| crystal | space group | theory | highest LO frequency of the IR-active modes [cm⁻¹] |
|---|---|---|---|
| cubic Au3NbTe4 | P-43m | ML-r2SCAN+rVV10 and r2SCAN | 226 |